Surrogate-model predictions

compound  symmetry  theory  result
orthorhombic HfS7Sb2  Fddd, orthorhombic  ML-r2SCAN+rVV10  electron mass (along c) 0.59 m_e
tetragonal HfMo2Ta  P4/mmm, tetragonal  ML-r2SCAN  interband ε2 (0.75 eV) 35.9